Estimates for ideal, clean interfaces

According to ML-r2SCAN+rVV10, NdSe (100) (Fm$\bar{3}$m) with an Ag (110) (Fm$\bar{3}$m) overlayer has a work of interfacial separation of 1.36 J/m2. At the ML-r2SCAN+rVV10 level, HfW$_2$ (100) (Fd$\bar{3}$m) with a Hf$_5$Si$_3$ (10$\bar{1}$0) (P6$_3$/mcm) overlayer shows a work of interfacial separation of 4.66 J/m2. According to ML-r2SCAN+rVV10, Cmc21 MoP2(021) on P63/mmc Ti(0001) has a work of interfacial separation of 4.19 J/m2. At the ML-r2SCAN+rVV10 level, SnTe (110) (Fm$\bar{3}$m) with a K$_2$Se (110) (Fm$\bar{3}$m) overlayer shows a work of interfacial separation of 0.46 J/m2. According to ML-r2SCAN+rVV10, Li (110) (Im$\bar{3}$m) with a DyH$_2$ (110) (Fm$\bar{3}$m) overlayer has a work of interfacial separation of 1.07 J/m2. At the ML-r2SCAN+rVV10 level, HfRu (100) (Pm$\bar{3}$m) with a HfW$_2$ (100) (Fd$\bar{3}$m) overlayer shows a work of interfacial separation of 5.45 J/m2. At the ML-r2SCAN+rVV10 level, NiB (010) (Cmcm) with a CoB (110) (Pnma) overlayer shows a work of interfacial separation of 3.97 J/m2. At the ML-r2SCAN+rVV10 level, Fm-3m HoS(100) on F-43m CdS(100) (remark: this method failed a lab check: work of separation) shows a work of interfacial separation of 1.04 J/m2. At the ML-r2SCAN+rVV10 level, P6/mmm YbSi2(11-20) on P63/mmc Cd(0001) shows a work of interfacial separation of 1.02 J/m2. At the ML-r2SCAN+rVV10 level, P-42m AgIn5Se8(001) on I4mm Pb2ZrTiO6(110) [perovskite (100)] shows a work of interfacial separation of 0.68 J/m2. According to ML-r2SCAN+rVV10, Ga$_2$Te$_5$ (121) (I4/m) with a V (110) (Im$\bar{3}$m) overlayer (remark: this method failed a lab check: work of separation) has a work of interfacial separation of 3.18 J/m2. At the ML-r2SCAN+rVV10 level, Fm-3m Ni(111) on P42/mnm V8N(100) shows a work of interfacial separation of 5.49 J/m2. At the ML-r2SCAN+rVV10 level, Nb (111) (Im$\bar{3}$m) with a NbPd$_3$ (112) (I4/mmm) overlayer shows a work of interfacial separation of 3.87 J/m2. According to ML-r2SCAN+rVV10, Si-terminated RuSi (111) (caesium chloride type) with an In (101) overlayer (remark: this method has passed no lab check, and failed one on pairs that react) has a work of separation (WoS) of 1.6 J/m2. According to ML-r2SCAN+rVV10, Ta$_2$Si (101) (I4/mcm) with an Au (111) (Fm$\bar{3}$m) overlayer has a work of interfacial separation of 3.16 J/m2. According to ML-r2SCAN+rVV10, InS (010) (Pnnm) with a La$_2$O$_3$ (01$\bar{1}$1) (P$\bar{3}$m1) overlayer has a work of interfacial separation of 1.05 J/m2. At the ML-r2SCAN+rVV10 level, BaMoO$_4$ (001) (I4$_1$/a) with a ZrSiSe (001) (P4/nmm) overlayer (remark: this method failed a lab check: work of separation) shows a work of interfacial separation of 0.31 J/m2. According to ML-r2SCAN+rVV10, Gd$_2$BiO$_2$ (101) (I4/mmm) with a BaPd (010) (Cmcm) overlayer has a work of interfacial separation of 1.04 J/m2. At the ML-r2SCAN+rVV10 level, CaCN$_2$ (01$\bar{1}$2) (R$\bar{3}$m) with a Pd$_7$Se$_2$ (10$\bar{1}$) (P2$_1$/c) overlayer (remark: this method failed a lab check: work of separation) shows a work of interfacial separation of 0.89 J/m2. According to ML-r2SCAN+rVV10, NbAs (001) (I4$_1$md) with a NiSi (111) (Pnma) overlayer has a work of interfacial separation of 4.3 J/m2. At the ML-r2SCAN+rVV10 level, TiS$_3$ (101) (P2$_1$/m) with a TiSi$_2$ (010) (Cmcm) overlayer (remark: this method failed a lab check: work of separation) shows a work of interfacial separation of 2.24 J/m2. According to ML-r2SCAN+rVV10, NaF (110) (rock salt type) with a La (111) overlayer (remark: this method failed a lab check: a work of adhesion's change between two substrates) has a work of separation (WoS) of 0.79 J/m2. At the ML-r2SCAN+rVV10 level, I4/mmm ZrAl3(001) on Fm-3m HfN(100) shows a work of interfacial separation of 2.13 J/m2. According to ML-r2SCAN+rVV10, CsPbF$_3$ (100) (Pm$\bar{3}$m) with a Zr (10$\bar{1}$0) (P6$_3$/mmc) overlayer (remark: this method failed a lab check: work of separation) has a work of interfacial separation of 1.88 J/m2.